| compound | space group | system | method | remark | result |
|---|---|---|---|---|---|
| glassy BC:H (45 at.% B, 17 at.% C and 38 at.% H, ρ = 1.580 g/cm³) | - | - | ML-r2SCAN+rVV10 | a learned potential made the glass | energy of formation ΔE_f 0.1 eV/atom |
| vanadium monoboride | I4_1/amd | boron diffusion via vacancies, path: the easiest | ML-r2SCAN on a learned potential's paths | - | E_mig 1.6 eV |
| LiNb6Ni7 | C2/m | (001) surface plane | ML-RPBE | - | E_ads(H) from RPBE -0.6 eV |
| ThOTe (001) (P4/nmm) on top of ScAl3N4 (010) (Cm) [wurtzite (11-20)] | - | - | ML-r2SCAN+rVV10 | this method failed a lab check | ideal work of separation 0.4 J/m^2 |
| junction between Ge0.4375Si0.5625 and Ge0.0625Si0.9375, coherently strained to (001)-oriented Si0.375Ge0.625 | - | - | ML-HSE06 with spin–orbit coupling | this method failed a lab check | valence band offset (first layer relative to the second layer) 0.2 eV |
| Pnma MgB4(100) on R-3m RbHoSe2(10-14) | - | - | ML-r2SCAN+rVV10 with HSE06 band edges | 4f levels left out | valence band offset (film relative to the substrate) 2.2 eV |
| Rb2SnTe3 | C2/m | - | ML-DFT (r2SCAN) | - | electronic contribution to the dielectric constant from r2SCAN 4.9 |
| SrYF5 | C2/c | Zn_Y | ML-hybrid DFT (HSE06) | further charges may be stable | (0/-) CTL above the VBM 1.7 eV |